Properties predicted by machine learning for known or invented materials.

Co11AlGe11O33(BO3) (P1)
functional: ML-r²SCANh
maximum atomic magnetic moment μ_max: 2.66 μ_B

Fe5Pt5Au4 (P63/mmc)
functional: ML-OFR2
maximum atomic magnetic moment μ_max: 3.24 μ_B

FeSbNi3 (Cm)
functional: ML-r2SCAN meta-GGA
maximum atomic magnetic moment μ_max: 3.08 μ_B

Mn2SiSn2GeO10 (Pm)
functional: ML-r²SCAN+U
maximum atomic magnetic moment μ_max: 4.1 μ_B

Ta8Cu9TcO30 (P4/mmm)
functional: ML-r2SCAN meta-GGA
maximum atomic magnetic moment μ_max: 1.61 μ_B

Na2GdO2(BO3) (Cmcm)
functional: ML-HSE06 hybrid DFT
maximum atomic magnetic moment μ_max: 6.9 μ_B

ZrFeAlTiN2 (P21/m)
functional: ML-DFT (PBEsol)
maximum atomic magnetic moment μ_max: 1.04 μ_B

V6FeCo3Mo11 (P4mm)
functional: ML-revTPSS
maximum atomic magnetic moment μ_max: 2.08 μ_B

Sr5Co4TeAs4O23 (P-43m)
functional: ML-HSE06 hybrid DFT
maximum atomic magnetic moment μ_max: 2.66 μ_B

Mn3Nb2CrS14 (R-3m)
functional: ML-r²SCAN+rVV10
maximum atomic magnetic moment μ_max: 2.98 μ_B

GdCd3O4 (P-3m1)
functional: ML-r2SCAN meta-GGA
maximum atomic magnetic moment μ_max: 6.9 μ_B

Ca4Al2Cu5 (P2/m)
functional: ML-r²SCAN+rVV10
maximum atomic magnetic moment μ_max: 0.095 μ_B